Machine-learning estimates, not calculations

## HfZrO4 (Pc), one Ag atom in place of a host Hf atom as a nearest neighbour of the Ti_Hf substitutional defect, an ordered alloy
surrogate HSE06 results
remark: shallow levels aren't counted
position of the -3/-4 level above the VBM: 4.29 eV

## NiSi2 (Fm-3m), Ca substituting Si and migrating via a Si vacancy, fluorite-type
surrogate r2SCAN results
kinetic barrier to long-range diffusion: 2.02 eV

## HfO2 (P21/c), diffusing N interstitials, q = -3, monoclinic
ML-estimated r2SCAN results
migration barrier: 2.29 eV

## m-zirconia, complex of an interstitial vanadium atom and Mg on the Zr site
ML-predicted DFT-HSE06 results
remark: shallow levels aren't counted
(+3/+1) defect level above the top of the valence band: 0.66 eV

## alpha-quartz SiO2 (P3221), complex of a Ca_Si substitution and a Cd atom occupying a Si site
estimated HSE06 results
energy released by the reaction Ca_Si(0) + Cd_Si(-1) → Ca_Si–Cd_Si(-1): 2.06 eV

## TiO2 (I41/amd), F migration by the vacancy mechanism, anatase, on O's site, paired with a vacancy of O, charge +3
ML-estimated r2SCAN results
kinetic barrier to long-range diffusion: 1.25 eV

## silicon, nearest-neighbour pair of an interstitial Mn atom and P substituting for Si
ML-estimated HSE06 results
remark: shallow levels aren't counted
ε(+1/0) − E_V: 0.87 eV

## ZnO, B_i with charge +1, wurtzite
ML-predicted HSE06 results
energy barrier for diffusion (excluding formation): 1.24 eV

## 4H-SiC, nearest-neighbour configuration of the Ge_C substitutional defect and the C vacancy
ML-estimated HSE06 results
remark: shallow levels aren't counted
transition level above valence band (0/-1): 2.63 eV

## hafnon, HfSiO4, Be interstitial beside N in place of one O atom
ML-HSE06 results
complex binding energy for total charge +3: -0.47 eV

## α-Al2O3 (R-3c), 1NN complex of the Cl-on-O substitution with In substituting for Al
estimated HSE06 results
binding energy evaluated at the valence band's top: 0.09 eV

## GaAs, Ba_i in the +2 charge state, zinc-blende
ML-predicted r2SCAN results
kinetic barrier to long-range diffusion: 1.44 eV

## ZnTe (F-43m), first-neighbour pair formed by Si at a site normally held by Zn and the Ga_Zn substitutional defect
estimated HSE06 results
remark: shallow levels aren't counted
+1/-1 ionization level above the VBM: 1.93 eV

## wurtzite AlN, C occupying one N site and the La-on-Al substitution side by side
ML-HSE06 results
remark: shallow levels aren't counted
(0/-1) level measured from the valence band maximum: 2.56 eV

## zinc-blende ZnSe, In_Zn-V_Se complex
ML-predicted HSE06 results
binding energy (positive if they attract) (Fermi level at mid-gap): 0.31 eV

## beta-Ga2O3, V_Ga vacancy next to a V_Ga vacancy
ML-predicted HSE06 results
defect-pair binding energy for v_Ga(-3) + v_Ga(-3) → v_Ga–v_Ga(-6): -1.83 eV

## Y3Al5O12 (Ia-3d), W_int [+2], garnet
surrogate r2SCAN results
migration barrier: 1.32 eV

## AlAs (F-43m), I in interstitial configuration in the +1 charge state, zinc-blende
ML-r2SCAN results
migration barrier: 1.32 eV

## Si2N2O (Cmc21), migration of interstitial Ti, orthorhombic, charge +3
surrogate HSE06 results
migration barrier: 1 eV

## cubic BN, vacancy of B next to interstitial Cr
ML-predicted HSE06 results
remark: shallow levels aren't counted
transition level below conduction band (-1/-2): 1.57 eV

## zinc-blende BAs, complex of P in place of one As atom and substitutional Sn on the B sublattice
ML-HSE06 results
remark: shallow levels aren't counted
ε(+1/0) measured down from the conduction band edge: 0.03 eV

## CuAu-I ordered InGaAs2 (P-4m2), nearest-neighbor pair of Se on the As site and a F atom occupying an As site, an ordered alloy
ML-estimated HSE06 results
remark: shallow levels aren't counted
transition level above valence band (+3/+1): 0.13 eV

## zinc-blende InP, missing phosphorus atom next to an extra, interstitial potassium atom
ML-predicted HSE06 results
binding energy of the neutral pair: 1.14 eV

## rock-salt MgO, Mg monovacancy and the Cl-on-O substitution side by side
surrogate HSE06 results
binding energy (positive if they attract) (between neutral defects): 7.64 eV